Using Zr0.9Ti0.1S3? Its ML-estimated band gap is 2.09 eV.

Using AgCo0.04Cu0.96Al2Te4 (I-4)? Its ML-estimated band gap is 2.04 eV.

Using K3Ta2InS11? Its ML-estimated band gap is 1.83 eV.

Using CsSnBr1.06Cl1.94? Its ML-estimated band gap is 2.36 eV.

Using Cr2Te3O12? Its ML-estimated band gap is 2.73 eV.

Using PdSe1.98Te0.02? Its ML-estimated band gap is 0.45 eV.

Using Ca0.01Bi1.99Se3? Its ML-estimated band gap is 0.52 eV.

Using La3MgAl3Ag2Se11? Its ML-estimated band gap is 1.96 eV.

Using LiTi2F7? Its ML-estimated band gap is 4.17 eV.

Using AlSnNO4? Its ML-estimated band gap is 3.76 eV.

Using PPd3BrO4? Its ML-estimated band gap is 2.57 eV.

Using La2CoRu0.5P0.5O6 (P2_1/c)? Its ML-estimated band gap is 0.76 eV.